Estimated by a model fitted to DFT

compound	space group	case	theory	remark	result
HfZrO4	Pc	N_O substitution beside C on the Hf site, an ordered alloy	surrogate HSE06	shallow levels aren't counted	ε(+5/+4) referenced to the valence band edge 1.4 eV
ZnTe	F-43m	vacancy-mediated O diffusion, zinc-blende, on Te's site, paired with a vacancy of Te, charge -2	ML-predicted HSE06	-	rate-limiting migration barrier 2.14 eV
α-quartz SiO2	-	first-neighbour pair formed by C occupying one O site and an interstitial C atom	surrogate HSE06	-	binding energy of the pair in charge state 0 4.28 eV
monoclinic HfO2	P21/c	interstitial Co next to interstitial Li	ML-predicted HSE06	-	binding energy (positive if they attract) (Co_i(-1) + Li_i(-1) → Co_i–Li_i(-2)) 0.25 eV
InGaZnO4	P2/m	1NN complex of an interstitial O atom with the Sr_In substitutional defect, an ordered alloy	surrogate HSE06	-	binding energy (positive if they attract) (Sr_In(-1) + O_i(+1) → Sr_In–O_i(0)) 0.93 eV
diamond	-	Se-on-C substitution paired with a single H interstitial at nearest-neighbour distance	estimated HSE06	shallow levels aren't counted	transition level above valence band (0/-1) 5.06 eV
bixbyite Sc2O3	-	nearest-neighbour pair of C at an interstitial site and the Ga-on-Sc substitution	estimated HSE06	-	binding energy for all-neutral constituents 0.77 eV
monoclinic ZrO2	P21/c	1NN complex of one In atom in place of a host Zr atom with Ti occupying one Zr site	ML-estimated HSE06	shallow levels aren't counted	E(-1/-2) − E_VBM 3.98 eV
Y3Al5O12	-	interstitial Se [+2], garnet	ML-r2SCAN	-	long-range migration barrier 1.1 eV
2H-WS2	P63/mmc	nearest-neighbour pair of the Re-on-W substitution and Y at a site normally held by W	ML-HSE06	-	binding energy of the complex formed via Re_W(+1) + Y_W(-1) → Re_W–Y_W(0) 0.63 eV
2H-MoS2	P63/mmc	nearest-neighbor pair of a missing Mo atom and a Ga atom occupying a Mo site	estimated HSE06	-	pair binding energy for a Fermi level at the conduction band's bottom -0.56 eV
wurtzite GaN	-	Nb_Ga substitution beside an As_N substitution	ML-estimated HSE06	-	energy released by the reaction As_N(0) + Nb_Ga(+2) → As_N–Nb_Ga(+2) 0.25 eV
α-Al2O3	-	C on O's site next to Li on Al's site	ML-predicted HSE06	-	binding energy (positive if they attract) (C_O(+6) + Li_Al(-1) → C_O–Li_Al(+5)) 4.95 eV
tetragonal GeO2	-	Ba_Ge-Be_i pair	ML-predicted HSE06	-	energy released by the reaction Ba_Ge(-2) + Be_i(+2) → Ba_Ge–Be_i(0) 2.22 eV
Si	Fd-3m	migration of interstitial platinum, diamond-cubic, charge +2	ML-estimated r2SCAN	-	migration barrier 0.77 eV
germanium	-	Au on Ge's site next to interstitial Ni	surrogate HSE06	shallow levels aren't counted	0/-1 ionization level above the VBM 0.22 eV